Rough figures, taken from calculations and perturbed at random

Q: What does approximate HSE give for O on N's site next to Zn on Ga's site in wurtzite GaN (space group P63mc)?
A: The pair binding energy for Fermi energy at mid-gap (positive if bound) is 0.56 eV.

Task: estimate the approximate HSE result for Ge_Si–O_i in 4H-SiC.
Answer: pair binding energy for (Ge_Si–O_i) (q = 0) formed from Ge_Si (q = 0) + O_i (q = 0) (positive if bound) 0.24 eV

Task: estimate the approximate HSE result for Sr_Hf–Sr_Hf in o-HfO2 (space group Pca2_1, #29) (remark: the host may rearrange around Sr_Hf–Sr_Hf(+2)).
Answer: (0/2+) CTL below the CBM 5.39 eV

Q: What does approximate HSE give for Be_Ga–H_i in β-Ga2O3 (space group C2/m, #12)?
A: The pair binding energy for (Be_Ga–H_i) (q = +1) formed from Be_Ga (q = 0) + H_i (q = +1) (positive if bound) is 0.24 eV.

Q: What does approximate HSE give for Ga_Al–La_Al in alpha-Al2O3?
A: The pair binding energy for (Ga_Al–La_Al) (q = +1) formed from Ga_Al (q = 0) + La_Al (q = +1) (positive if bound) is 0.63 eV.